Estimates, from a fitted model

ML-estimated energy gap [eV]
RhNiPO$_5$ is 2.77
Ca3AlAs3 is 1.43
Ca0.96Ba0.04Y2O4 is 5.63
Cs$_3$ErCl$_6$ is 6.82
Rb$_2$InAgBr$_6$ is 2.41
Ca$_{0.25}$SiEuZn$_{0.75}$S$_4$ is 2.59
OsSCl is 1.23
Y$_2$CoSiO$_6$ is 3.16
Rb$_2$SnBr$_2$Cl$_4$ is 3.54
MgAl$_2$S$_{3.54}$Se$_{0.46}$ is 4.13
Mn2AgAsS6 is 1.89
Li$_{0.36}$K$_{1.64}$MnO$_3$ is 1.75
rubidium triiodide is 1.69
TaS$_4$Fe is 0.87
Ga$_{0.878}$In$_{0.122}$As$_{0.06}$Sb$_{0.94}$ [F$\bar{4}$3m] is 0.59
TbMoBrO$_4$ is 2.79